| Compound | Space group | System | Theory | Result |
|---|---|---|---|---|
| AlCa3GaSe7Sr | I4_1/amd, no. 141 | - | ML-r2SCAN+rVV10 | minimum lattice thermal conductivity 0.593 W/(m K) |
| Ti3Cr2MoHC5 | P-6m2, no. 187 | - | ML-r2SCAN | resistivity times mean free path along best axis 23.8 ×10⁻¹⁶ Ω m² |
| In7Si4Rh8Pb | P2/c | - | ML-r2SCAN | elastic constant (C44) 49.4 GPa |
| Cu2KSb | P-3m1, no. 164 | - | ML-r2SCAN | resistivity times mean free path along best axis 20.4 ×10⁻¹⁶ Ω m² |
| C6GeN6Ni | C2, no. 5 | at 300 kelvin | ML-r2SCAN | lattice thermal conductivity in 100 nm grains 1.86 W/(m K) |
| Sr2Si4WN8 | Pbca | - | ML-r2SCAN | distance to the next conduction band 0.00 eV |
| C28H22Cd3O20S4 | P-1, no. 2 | - | ML-r2SCAN+rVV10 | distance to the next conduction band 0.09 eV |
| ErPd4Si3Y2 | P422, no. 89 | - | ML-r2SCAN | elastic constant (C66) 48.9 GPa |